Estimates, from a fitted model

Each compound, then its ML-estimated lattice contribution to the thermal conductivity [W/(m K)]
Zn23C6: 2.30
HoAu0.97Pd0.03Si: 4.55
Sr2ZnAs2: 1.62
Ag0.96InZn0.04Se2: 0.488
Na11In6Bi9: 0.78
Mg3Cr2Ga18: 1.88
SbTe3P: 0.57
Fe0.92Co0.08As2: 12.3
MgNiGe0.92Si0.08: 3.01
SrBe2Sb2: 7.3
Ba5Al2Sb6: 0.79
Cu2Ga0.1Si0.9Se3: 1.90
Pb6Ni6Dy (Cmcm): 1.75
AlErN2: 12.6
HoAgSe2: 0.88
Al2OsTe: 4.60
Ir2Zn2Yb: 5.1
CaBr2Bi2: 0.96
SnHgCu2O4: 3.27
Mg0.4Zn0.6Te (F-43m): 7.3
Zn5Al2Sb6: 3.14
Eu2As2S5: 1.17
Be4CeSb12: 2.42
Cd2TbSb2: 1.79
RuSb2O (Im-3): 4.52
RbBaP (P63/mmc): 1.04
Zr0.558Ir0.372Se2 (P-3m1): 5.3
GaCrB: 12.0
TiCoAs: 15.3
RuSi0.47Ga2Te0.53: 2.92
Fe4Sb3: 2.31
Mg2.97Mn0.03Sb1.5Bi0.49Te0.01: 0.78